Q: What does ML-r2SCAN shifted to the HSE06 gap give for Cu3BiPu2S6 in C2/m?
A: The ideal solar cell efficiency for a 0.5 μm thick absorber with direct absorption only is 24.1 %.